Learned estimates of DFT results for known or invented materials

ML-HSEsol predicts that Er3 In1 S6 in Cmc2₁ has a static dielectric constant κ of 13.2.
ML-r2SCAN+rVV10 gives La₀.₄₆Te₀.₃₄Ge₀.₂ glass (remark: a learned potential made the glass) an energy of formation from the elements of -1.17 eV per atom.
ML-r2SCAN+U and HSE06 gives B4 O7 Sr1 in Cmcm an optical dielectric constant of 2.95.
ML-r2SCAN+rVV10 gives a neutral Sr vacancy in SrHBr in P4/nmm (Sr-rich) an energy of formation of 6.77 eV.
ML-r²SCAN predicts that Mo8 W1 in I4/mmm has an average linear thermal expansion coefficient at 300 K of 5.3 10⁻⁶/K.
ML-r2SCAN+rVV10 with HSE06 band edges gives the cubic ZnS(110)/Na₃P(10-10) heterojunction, coincidence cell 2 a ΔE_v (ZnS relative to Na₃P) of -1.79 eV.
ML-r2SCAN+rVV10 with HSE06 band edges gives the ML PtSe₂/Zr(10-10) interface (remark: this method failed a lab check) a barrier height Φ_Bn of 1.66 eV.
ML-HSE06 predicts that V on Bi's site in Ti2Ni2AlBi in I-42d (remark: further charges may be stable) has a (0/−) charge transition level above the VBM of 0.26 eV.